Approximate values: calculated results with some random noise added.

System: interstitial vanadium diffusion in Se$_2$W (P6$_3$/mmc, bulk 2H, q=+2, unpaired electrons: 3) (remark: r2SCAN's barrier changed by -0.15 eV from the smaller supercell to the larger, so it may not be converged in the cell's size; In r2SCAN, at the lowest form or the saddle, the supercell's whole layers have slid past each other by 0.3 Å, which one atom in a real crystal can't cause, so the real barrier may differ); functional: approximate r2SCAN meta-GGA; migration barrier (within the (0 0 1) plane): 1.83 eV.
[approximate HSE06 hybrid DFT] The migration barrier (in all three dimensions) for the As–vacancy pair moving on the C sublattice in C (Fd-3m, diamond-cubic, q=-1) (remark: r2SCAN's barrier changed by -0.77 eV from the smaller supercell to the larger, so it may not be converged in the cell's size) is 8.72 eV.
The top of the highest hop in which the guest moves that approximate r2SCAN meta-GGA assigns to Ni migration by the vacancy mechanism in Au (Fm-3m, fcc, on Au's site, paired with a vacancy of Au) (remark: 2 of the search's elastic bands or relaxations gave no result, which could hide a lower path) is 1.02 eV.
In this work, the binding energy (positive if they attract) (between neutral defects) for a defect pair of an O-site vacancy and a Sr atom occupying a La lattice site in rhombohedral AlLaO$_3$ at the approximate HSE06 hybrid DFT level is 3.93 eV.
Within approximate r²SCAN+rVV10, the unrelaxed work of separation for monolayer PtSe2 on As(0001) comes to 0.29 J/m².
What does approximate r2SCAN meta-GGA give for the transition level above valence band (-1/-3) of a defect pair of a Ta atom occupying a Zr lattice site and a Ga atom occupying a Zr lattice site in m-O$_2$Zr (remark: some electrons of Ga_Zr–Ta_Zr(-3) may be the host's own)? 4.25 eV.
